Estimates, from a fitted model

Columns: ML-estimated band gap [eV]; ML-estimated compression modulus [GPa]; ML-estimated atomic volume [Å³ per atom]; ML-estimated static dielectric constant
GaP0.54As0.46 [F-43m] 2.01 81 21.3 12
Sr0.1Ca0.9C2 3.14 57 16.70 9
HfGeS4 2.30 43.8 21.8 13
MgNb2S6 1.26 49.7 20.0 27
Cu6PS5F 2.13 77 16.19 10
In0.13Ga0.7As0.87P0.3 1.24 65 22.3 15
Mg2Sn0.9Si0.1 [Fm-3m] 0.38 43.3 25.4 24
RbMnCO3F 5.45 61 14.14 7.8